Estimated by a model fitted to DFT

I4/mmm TaNi2(001) on P4/nmm ZrSiSe(001)
functional: ML-r2SCAN+rVV10
W$_{sep}$: 1.7 J m-2

film of hexagonal MoP(10$\bar{1}$1) on hexagonal MnTe(10$\bar{1}$2)
functional: ML-r2SCAN+rVV10
remark: this method failed a lab check: work of separation
W$_{sep}$: 1.8 J m-2

film of tetragonal TiAl$_3$(001) on tetragonal Sr$_4$P$_2$O(001)
functional: ML-r2SCAN+rVV10
remark: this method failed a lab check: work of separation
W$_{sep}$: 1 J m-2

film of tetragonal ZrS(001) on orthorhombic Rb$_2$PtS$_2$(001)
functional: ML-r2SCAN+rVV10
remark: this method failed a lab check: work of separation
W$_{sep}$: 0.3 J m-2

film of orthorhombic CaTi$_2$O$_4$(001) on tetragonal NbP(101)
functional: ML-r2SCAN+rVV10
W$_{sep}$: 2.2 J m-2

W(110)/NaCl(001) (rock salt type) interface
functional: ML-r2SCAN+rVV10
remark: this method failed a lab check: a work of adhesion's change between two substrates
W$_{sep}$: 0.4 J m-2

Pm-3m RuAl(100) on Pm-3m NbIr3(100)
functional: ML-r2SCAN+rVV10
W$_{sep}$: 6.1 J m-2

film of orthorhombic TiGe$_2$(111) on monoclinic CoGe(100)
functional: ML-r2SCAN+rVV10
W$_{sep}$: 2.7 J m-2